Surrogate-model predictions

Crystal; Method; Work of separation [J/m²]
hexagonal tungsten carbide (10-10)/CuAu-type NbIr(101) stack; estimated r²SCAN+rVV10; 5.06
cubic cobalt disilicide (110)/tetragonal tin(110) stack; estimated r²SCAN+rVV10; 1.88